ML estimates for known or invented materials (not calculations).

PdSn4Ag2InCa2 [P-4m2]; ML-DFT (r2SCAN); lowest unscreened intraband plasma energy over electric-field directions: 2.86 eV
Mn3Ca2Sb [Pmm2]; ML-DFT (r2SCAN); lowest unscreened intraband plasma energy over electric-field directions: 1.41 eV
ordered Ba0.5Ca0.5PtAl [P-3m1]; ML-DFT (r2SCAN); lowest unscreened intraband plasma energy over electric-field directions: 2.39 eV
Ir3Ca2 [R-3m]; ML-DFT (r2SCAN); lowest unscreened intraband plasma energy over electric-field directions: 1.61 eV
Mn3Rh2Cu [C2/c]; ML-DFT (r2SCAN); lowest unscreened intraband plasma energy over electric-field directions: 2.44 eV
SrCaIr2C2 [P-4m2]; ML-DFT (r2SCAN); lowest unscreened intraband plasma energy over electric-field directions: 1.94 eV
W3Re15Hf6Y3Sm2 [P2/m]; ML-DFT (r2SCAN); lowest unscreened intraband plasma energy over electric-field directions: 1.95 eV
Rh2GeB2 [P-3m1]; ML-DFT (r2SCAN); lowest unscreened intraband plasma energy over electric-field directions: 3.83 eV
Sc4Zn6Cu2Ir3Rh [C2/m]; ML-DFT (r2SCAN); lowest unscreened intraband plasma energy over electric-field directions: 3.16 eV
Nb2TlB3Rh [Amm2]; ML-DFT (r2SCAN); lowest unscreened intraband plasma energy over electric-field directions: 2.02 eV
La4Au3 [C2/m]; ML-DFT (r2SCAN); lowest unscreened intraband plasma energy over electric-field directions: 2.36 eV
ScO2Ge [P-6]; ML-DFT (r2SCAN); lowest unscreened intraband plasma energy over electric-field directions: 0.48 eV